Surrogate-model predictions

crystal & functional & remark & result \\
\hline
Pm-3m VIr3(111) on C2/m Nb6C5(11-1) & ML-predicted r²SCAN+rVV10 & - & work of separation (WoS) 3.89 J m⁻² \\
P63/mmc Nb4AlC3(0001) on P-3m1 Li2CeP2(0001) & ML-predicted r²SCAN+rVV10 & this method failed a lab check: work of separation & work of separation (WoS) 2.08 J m⁻² \\
cubic NaCl(100) on top of layered perovskite Ca$_{3}$Ti$_{2}$O$_{7}$(100) & ML-predicted r²SCAN+rVV10 & - & work of separation (WoS) 0.96 J m⁻² \\
orthorhombic MgGeN$_{2}$(010) on top of orthorhombic LaBO$_{3}$(100) & ML-predicted r²SCAN+rVV10 & - & work of separation (WoS) 1.34 J m⁻² \\
hexagonal C(0001) on top of orthorhombic In$_{4}$Se$_{3}$(010) & ML-predicted r²SCAN+rVV10 & this method failed a lab check: work of separation & work of separation (WoS) 0.2 J m⁻² \\
CaCu5-type YCo$_{5}$(10$\bar{1}$0) on top of orthorhombic MoO$_{3}$(100) & ML-predicted r²SCAN+rVV10 & this method failed a lab check: work of separation & work of separation (WoS) 3.15 J m⁻² \\
Y(0001)–HfSi(210) interface & ML-predicted r²SCAN+rVV10 & this method has passed no lab check, and failed one on pairs that react & interfacial cleavage energy 2.65 J m⁻² \\
1:2 ordered perovskite Ba$_{3}$MgNb$_{2}$O$_{9}$(0001) on top of monoclinic Nb$_{2}$O$_{5}$(100) & ML-predicted r²SCAN+rVV10 & - & work of separation (WoS) 1.28 J m⁻² \\